Surrogate-model predictions

According to ML-r²SCAN+rVV10, CrB4(100) on Pt(110) has an interface separation energy of 5 J m⁻².
According to ML-r²SCAN+rVV10, Zr(0001) on a Mo-terminated Mo3Si(001) substrate (remark: this method has passed no lab check, and failed one on pairs that react) has a work of interfacial separation per unit area of 4.1 J m⁻².
At the ML-r²SCAN+rVV10 level, TaO2(100) on Ni3Si(110) shows an interface separation energy of 2 J m⁻².
According to ML-r²SCAN+rVV10, TiSi2(111) (Fddd) on Ag3Sn(100) has an interface separation energy of 1.5 J m⁻².